Properties predicted by machine learning (not calculations):

| crystal | space group | system | functional | remark | result |
|---|---|---|---|---|---|
| CoRh2Al3 | P4/mmm | - | ML-r2SCAN | - | formation energy -0.9 eV per atom |
| AlAs0.5625P0.4375/Al0.625Ga0.375As0.8125Sb0.1875 on GaAs(110) | - | - | ML-HSE06 + SOC | this method failed a lab check | electron barrier from the first layer into the second 0.2 eV |
| amorphous SiO2–Al2O3–GeO2 (60.3 mol% SiO2, 28.2 mol% Al2O3, 11.5 mol% GeO2) | - | - | ML-r2SCAN+rVV10 | a learned potential made the glass | Young's modulus 85 GPa |
| Sr3BiAuSeS4 | Cm | - | ML-rev-vdW-DF2 | - | formation energy -1.4 eV per atom |
| double-layer HfTeSe4 | - | - | ML-r2SCAN+rVV10 | this method failed a lab check | work of separation 0.28 J/m² |
| GaCr2Ti2Te8 | C2/m | - | ML-HSE06 | - | estimated band gap 0.0 eV |
| gallium(010) coating on ZrO2-ended cubic perovskite-structured barium zirconate (001) | - | - | ML-r2SCAN+rVV10 | this method failed a lab check | work of separation 0.9 J/m² |
| Sr4CdFeGe2Te4N3 | P2_1 | - | ML-r2SCAN | - | electronic permittivity by r2SCAN 7.8 |
| Ni8Ir | I4/mmm | - | ML-r2SCAN | - | shear modulus 108 GPa |
| TiMo3N4 | Amm2 | (302) surface | ML-r2SCAN | - | surface energy 2.4 J/m² |
| SrV2Se6 | Cmce | Sr-site vacancy (v_Sr), growth conditions giving the lowest defect formation energy | ML-r2SCAN with HSE06 band edges | further charges may be stable | formation energy with Fermi level in mid gap 0.8 eV |
| ScTa2V3Ni6 | F222 | - | ML-r2SCAN | - | estimated band gap 0.0 eV |
| CdGa2GeN4 | Pmn2_1 | - | ML-r2SCAN+rVV10 | - | formation energy -0.4 eV per atom |
| Sc6GeP2S3 | C2/m | - | ML-PBEsol | - | formation energy -1.7 eV per atom |
| Ni2RhGa | I-4m2 | - | ML-r2SCAN | - | estimated band gap 0.0 eV |
| Y8Te4SeS3 (01-18) surface | R-3m | - | ML-rev-vdW-DF2 | - | surface energy 0.7 J/m² |
| corundum-type chromia(01-12) on indium monoselenide (0001) (P-6m2) | - | - | ML-r2SCAN+rVV10 | this method failed a lab check | work of separation 0.4 J/m² |
| In4ZnCu4 | I4/mmm | - | ML-r2SCAN | - | plasma frequency 7.8 eV |
| Tb4Ga4Si3 | P-1 | - | ML-r2SCAN | - | plasma frequency 3.2 eV |
| interface of Al0.4375Ga0.5625As0.6875P0.3125 with In0.5625Ga0.4375As0.3125P0.6875 on a (001) GaAs substrate | - | - | ML-HSE06 + SOC | this method failed a lab check | hole barrier from the first layer into the second -0.1 eV |
| amorphous Ge13Sb9Se68S10 (at.%) | - | - | ML-r2SCAN with HSE06's shift | a learned potential made the glass; this method failed a lab check | estimated Tauc gap 1.6 eV |
| Ce2BiCuS5 (001) surface | Pnma | from the bulk band edges | ML-HSE06 | - | ionization energy 5.6 eV |
| HoHgW2O8 | P-1 | - | ML-DD-r2SCANH | 4f levels left out | estimated band gap 4.6 eV |
| Fm-3m K2PtCl6(111) on P2/c Lu2WO6(100) | - | - | ML-r2SCAN+rVV10 with HSE06 band edges | - | valence offset (film less substrate) -0.5 eV |
| AgSbSe2 | R-3m | Ag-on-Sb antisite (Ag_Sb) | ML-HSE06 | further charges may be stable | transition level above valence band (0/-1) 0.0 eV |
| amorphous Mg0.8Ba0.2O1 on Si | - | - | ML-r2SCAN with hybrid band edges | a learned potential made the glass; this method failed a lab check | electron barrier 1.4 eV |
| V5Ga2In (100) surface | Fmmm | - | ML-r2SCAN | - | adsorption energy of F by r2SCAN -2.2 eV |
| osmium(0001) coating on scheelite-structured barium tungstate (101) | - | - | ML-r2SCAN+rVV10 with HSE06 band edges | - | electron barrier 2.5 eV |
| cadmium selenide (000-1)–strontium monosilicide interface | - | - | ML-r2SCAN with HSE06 band edges | this method failed a lab check | electron barrier -0.3 eV |
| SmSI-type HfNCl | - | - | ML-HSE06 | - | estimated band gap 3.2 eV |
| GaV3O9 | Cc | - | ML-r2SCAN | - | electron effective mass 4 electron masses |
| amorphous ZrO2–Al2O3 (76.5 mol% ZrO2, 23.5 mol% Al2O3) | - | - | ML-r2SCAN | a learned potential made the glass | static dielectric constant 18 |